ML-r²SCAN predicts that BaFPd4Sn2 [P-6m2] has an imaginary part of the dielectric constant due to interband transitions at 0.5 eV of 34.1. ML-r²SCAN gives CaPt4Ge4 [I4/m] an imaginary part of the dielectric constant due to interband transitions at 0.5 eV of 19.9. ML-r2SCAN+rVV10 predicts that La2SnSe5 [Pbam] has an imaginary part of the dielectric constant due to interband transitions at 0.5 eV of 5.3. ML-r²SCAN predicts that LuCu2Ge2 [I4/mmm] has an imaginary part of the dielectric constant due to interband transitions at 0.5 eV of 23.8. ML-r²SCAN predicts that SrOsSi3 [I4mm] has an imaginary part of the dielectric constant due to interband transitions at 0.5 eV of 48. ML-r²SCAN gives TiNiPdCu [I-4m2] an imaginary part of the dielectric constant due to interband transitions at 0.5 eV of 6.5. ML-r2SCAN+rVV10 gives SrBi8S16 [P-3m1] an imaginary part of the dielectric constant due to interband transitions at 0.5 eV of 9.2. ML-r²SCAN gives ErAgSn [P-62m] an imaginary part of the dielectric constant due to interband transitions at 0.5 eV of 15.3. ML-r²SCAN predicts that Sm3YAlV16In3 [R-3m] has an imaginary part of the dielectric constant due to interband transitions at 0.5 eV of 78. ML-r²SCAN predicts that Y6MgZn3Ir6Ru5 [Imm2] has an imaginary part of the dielectric constant due to interband transitions at 0.5 eV of 71. ML-r²SCAN predicts that Ti3Rh2Au [P4/mmm] has an imaginary part of the dielectric constant due to interband transitions at 0.5 eV of 79. ML-r²SCAN gives Nb2CoAu [P4/mmm] an imaginary part of the dielectric constant due to interband transitions at 0.5 eV of 80. ML-r²SCAN predicts that Ba2PtZn [R3m] has an imaginary part of the dielectric constant due to interband transitions at 0.5 eV of 48. ML-r²SCAN gives Ir2Sb [C2/m] an imaginary part of the dielectric constant due to interband transitions at 0.5 eV of 47. ML-r²SCAN gives LaGaMg [P6_3mc] an imaginary part of the dielectric constant due to interband transitions at 0.5 eV of 27.8. ML-r²SCAN gives SrZn2In7CoRh5 [Imm2] an imaginary part of the dielectric constant due to interband transitions at 0.5 eV of 70. ML-r²SCAN predicts that Ca2PtGa [R3m] has an imaginary part of the dielectric constant due to interband transitions at 0.5 eV of 56. ML-r²SCAN gives Ca12YBiPd3Pt19 [R3m] an imaginary part of the dielectric constant due to interband transitions at 0.5 eV of 79. ML-r²SCAN gives Y5Au2In [I4/mmm] an imaginary part of the dielectric constant due to interband transitions at 0.5 eV of 63. ML-r²SCAN gives Ca2Ru2Zn [Immm] an imaginary part of the dielectric constant due to interband transitions at 0.5 eV of 12.6. ML-r²SCAN gives SrNi4GeAs2 [P4/mmm] an imaginary part of the dielectric constant due to interband transitions at 0.5 eV of 57. ML-r²SCAN gives Sr8Li2In [C2/m] an imaginary part of the dielectric constant due to interband transitions at 0.5 eV of 65. ML-r²SCAN predicts that La7YbGa4Ge4B6 [Imm2] has an imaginary part of the dielectric constant due to interband transitions at 0.5 eV of 29.7. ML-r²SCAN gives LaYRhGa [Amm2] an imaginary part of the dielectric constant due to interband transitions at 0.5 eV of 66.